Estimated by a model fitted to DFT

| Formula | Symmetry | Case | Functional | Remark | Result |
|---|---|---|---|---|---|
| HfO2 (hafnium oxide) | Pca2_1, No. 29 | Sn_Hf-Y_Hf pair | ML-predicted DFT-HSE06 | shallow levels aren't counted | acceptor ionization energy (0/-) 0.68 eV |
| zinc-blende indium phosphide | F-43m, No. 216 | Lu on the In site paired with interstitial vanadium | ML-predicted DFT-HSE06 | shallow levels aren't counted | (+/0) charge transition level above the VBM 1.28 eV |
| diamond cubic Si | Fd-3m | Br on Si's site next to Sn on Si's site | surrogate DFT-HSE06 | shallow levels aren't counted | (2+/+) charge transition level above the VBM 0.52 eV |
| α-alumina | - | Re_Al-Li_i pair | surrogate DFT-HSE06 | shallow levels aren't counted | (-/2-) charge transition level above the VBM 7.88 eV |
| cubic diamond (carbon) | - | Al_C-Co_i pair | ML-DFT-HSE06 | shallow levels aren't counted | (+/0) charge transition level above the VBM 0.41 eV |
| 2H-aluminum nitride | - | Ga_Al-La_Al pair | ML-estimated DFT-HSE06 | shallow levels aren't counted | (+/0) charge transition level above the VBM 0.57 eV |
| β-gallium oxide | C2/m, No. 12 | Li_Ga-Y_Ga pair | estimated DFT-HSE06 | shallow levels aren't counted | (-/2-) charge transition level above the VBM 1.74 eV |
| beta-silicon nitride | - | Ca_Si-Ca_Si pair | ML-DFT-HSE06 | shallow levels aren't counted | (2-/3-) charge transition level above the VBM 2.59 eV |
| zinc-blende gallium arsenide | F-43m, No. 216 | Y_Ga-C_i pair | ML-predicted DFT-HSE06 | shallow levels aren't counted | (2+/+) charge transition level above the VBM 0.04 eV |
| low quartz (silica) | - | Be_Si-Ca_Si pair | ML-DFT-HSE06 | shallow levels aren't counted | (+/0) charge transition level above the VBM 1.12 eV |
| HfZrO4 | Pc | Mg on Hf's site next to interstitial H, an ordered alloy | estimated DFT-HSE06 | shallow levels aren't counted | (-/3-) charge transition level above the VBM 4.45 eV |
| wurtzite zinc oxide | - | Cd_Zn-F_i pair | ML-estimated DFT-HSE06 | shallow levels aren't counted | (+/0) charge transition level above the VBM 0.27 eV |